crystal  symmetry  method  ω_p,max [eV]
MgSc₄Al₂Ga₂Cu₅  P2/m  ML-r²SCAN  4.06